Machine-learning estimates, not calculations

Formula & Space group & System & Functional & Result \\
\hline
sapphire (aluminum oxide) & - & Cu_i–Cr_i center & ML-estimated DFT-HSE06 & binding energy of the complex (Cr_i^{+} + Cu_i^{+} -> (Cr_i–Cu_i)^{2+}, energy cost of separating the pair) 0.09 eV \\
beta-gallium(III) oxide & C2/m & Sr_Ga–Mo_Ga center & estimated DFT-HSE06 & binding energy of the complex (n-type limit, EF = Ec, energy cost of separating the pair) 0.05 eV \\
Cu2O & Pn-3m & Re on Cu's site next to a vacancy of O & ML-predicted DFT-HSE06 & binding energy of the complex (neutral defects, energy cost of separating the pair) 0.19 eV \\
diamond cubic silicon & - & Ni_i–H_i center & ML-predicted DFT-HSE06 & binding energy of the complex (neutral defects, energy cost of separating the pair) 0.45 eV \\